SrCaH4 (Cmc21)
functional: ML-DFT (r2SCAN)
estimated dE_g^dir/d ln V: 1.42 eV

Cu<sub>3</sub>InSi<sub>2</sub>C<sub>2</sub> (P3m1)
functional: ML-DFT (r2SCAN)
lightness (L*): 75.7

Ca<sub>3</sub>SbN (P6<sub>3</sub>/mmc), at 300 K
functional: ML-r2SCAN+rVV10
κ<sub>L</sub>: 5.7 W/(m·K)

strontium beryllium oxide Sr<sub>4</sub>BeO<sub>5</sub> (P2<sub>1</sub>)
functional: ML-DFT (r2SCAN)
Young's modulus (Y): 117 GPa

intermetallic BaY<sub>3</sub>Pt<sub>2</sub> (Pmc2<sub>1</sub>)
functional: ML-DFT (r2SCAN)
N(E<sub>F</sub>) including spin-orbit coupling: 0.92 per eV per atom

intermetallic Ti<sub>2</sub>Ta<sub>5</sub>Mo<sub>4</sub> (C2/m)
functional: ML-DFT (r2SCAN)
unscreened plasma energy of the conduction electrons: 5.29 eV

SrTiO<sub>3</sub> (100)/RbCl (110) interface
functional: ML-r2SCAN+rVV10 with HSE06 band edges
band offset CBM(SrTiO<sub>3</sub>) − CBM(RbCl): -2.35 eV

intermetallic Ir<sub>3</sub>NiPd<sub>2</sub>Ga<sub>3</sub> (P-62m)
functional: ML-DFT (r2SCAN)
Poisson ratio: 0.358

lithium barium arsenide LiBaAs (P-6m2), C<sub>As</sub> center
functional: ML-r2SCAN+rVV10 with HSE06 band edges
remark: further charges may be stable
charge-state transition level (0/1-) under the CBM: 0.27 eV

intermetallic Pt<sub>2</sub>VZn<sub>5</sub> (I4/mmm)
functional: ML-DFT (r2SCAN)
single-crystal elastic constant C66: 59.1 GPa

ScSb/Ge (111) contact
functional: ML-r2SCAN with HSE06 band edges
remark: this method failed a lab check
hole barrier height: 0.24 eV

SrZrCu6Si3Se12 (I-42m)
functional: ML-DFT (r2SCAN)
net spin moment: 0.000 Bohr magnetons per atom

intermetallic Nd<sub>2</sub>Cu<sub>3</sub>Zn<sub>5</sub> (P-4m2)
functional: ML-DFT (r2SCAN)
volume-normalized absorption cross section of a small nanosphere in water (700–1350 nm): 3.65 μm²/μm³

SrAlPO (P6<sub>3</sub>mc)
functional: ML-DFT (r2SCAN)
ν of the strongest IR band: 593 cm-1

cesium palladium fluoride Cs<sub>2</sub>PdF<sub>6</sub> (Fm-3m)
functional: ML-r2SCAN shifted to the HSE06 gap
optical constant n at 589 nm: 1.59

AgTi<sub>2</sub>(PO<sub>4</sub>)<sub>3</sub> (silver titanium phosphate) (P-1), at 300 K
functional: ML-DFT (r2SCAN)
coherence contribution to lattice thermal conductivity in percent: 42.3

Nb (110)/Lu (10-10)
functional: ML-r2SCAN+rVV10
Φ(Nb) − Φ(Lu): 1.11 eV

gold rhodium arsenide AuRh<sub>4</sub>As<sub>3</sub> (P4/mmm)
functional: ML-DFT (r2SCAN)
optical reflectivity R at 650 nm: 54.4 %

Mn(C<sub>4</sub>H<sub>4</sub>N<sub>2</sub>)<sub>2</sub>(TeCN)<sub>2</sub> (C2/m)
functional: ML-r2SCAN+rVV10
energy separation to the next conduction band of the same spin: 0.14 eV

interface of In<sub>0.25</sub>Ga<sub>0.75</sub>Sb with In<sub>0.875</sub>Al<sub>0.125</sub>As, coherently strained to (001)-oriented InAs
functional: ML-HSE06 + spin-orbit coupling
estimated band gap of In<sub>0.875</sub>Al<sub>0.125</sub>As: 0.506 eV

Y16Rh15In (Fm-3m)
functional: ML-DFT (r2SCAN)
imaginary dielectric function ε<sub>2</sub>(633 nm): 9.1

Hf2SiN (R3m)
functional: ML-DFT (r2SCAN)
ε<sub>2</sub>^inter(5 eV): 6.93

C49-structured ZrSi<sub>2</sub> (001) with a Pt (111) overlayer
functional: ML-r2SCAN+rVV10
interfacial separation: 1.67 Å

intermetallic HfPtCd (P4/mmm)
functional: ML-DFT (r2SCAN)
wavelength of the dip in R(λ): 490 nm